{"formula": "Al2CaO4", "sg": "Pnma", "case": "(111) facet", "xc": "ML-r2SCAN+rVV10", "ionization potential [eV]": 6.05}